Estimates, from a fitted model

Columns: ML-estimated enthalpy of formation from the elements [eV/atom]; ML-estimated thermal conductivity [W/(m K)]; ML-estimated linear thermal expansion coefficient [10⁻⁶/K]; ML-estimated compression modulus [GPa]; ML-estimated volume per atom [Å³]
GdGeNi₄: -0.49 15.6 12.1 141 14.05
Hf₂Si₃: -0.71 18.3 9.6 149 16.33
ScMo₂: -0.06 36.2 7.0 172 17.98
FeSeO₄: -1.18 3.57 12.4 55 13.06
Sr2Lu17: -0.06 9.0 11.9 40.3 31.1
MnIn₃Rh: -0.30 14.1 15.1 91 19.30
KClO₂F₂: -1.07 0.86 52.0 13.9 16.98
HfAl₀.₇₁Zn₂.₂₉: -0.37 30.4 13.5 108 16.43
Rb₂AgBiCl₆: -1.48 0.433 24.1 26.8 30.5
HPSn₂O₄: -1.65 1.91 19.1 22.4 15.55
Gd₃Cu: -0.15 4.52 15.9 40.0 28.1
K₆Sm₂IrF₁₆: -3.23 1.25 23.4 36.3 16.17
perovskite DyInO₃: -2.90 5.2 8.7 168 13.31
orthorhombic MgH₈Se₄Cl₂ (Pbcn): -0.47 1.27 26.5 11.7 17.69
SiCu: -0.04 46.2 13.0 119 14.02
Ti₀.₃Hf₀.₇N₀.₈: -1.76 18.2 7.1 237 12.14
Sc₂Co₄Ni₃Se₄S₈: -0.82 2.40 12.7 83 16.41
Cd9Sn3P2O20: -1.82 2.22 9.8 123 12.98
Ag₅S₂Cl: -0.25 0.324 22.1 52 20.2
INd₃O₄: -3.46 2.88 13.4 78 19.17
KAg5Se3: -0.37 0.250 26.8 42.2 23.1
BaPtS₃: -1.16 1.84 13.8 42.5 24.1
BaDy₂MgO₅: -3.53 2.01 11.1 127 14.06
Gd3Rh4: -0.71 12.3 10.8 111 19.52
Au₂Co₅: 0.08 54 14.8 173 12.88
Rb₃Pd₇: -0.08 24.0 20.4 69 21.2
Hg₀.₁Zn₀.₉O: -1.65 7.5 4.2 136 12.42
Ni₄Sb₂O₉: -1.48 10.0 9.4 186 10.55
LaAl₁.₃₉Ni₃.₆₁: -0.51 21.1 12.4 118 15.25
MgH₈SeO₈: -1.26 1.30 25.2 29.6 9.48
FePt₅: -0.14 20.5 9.9 260 14.68
cubic K₂NaLaCl₆ (Fm-3m): -2.42 0.94 30.5 18.9 30.3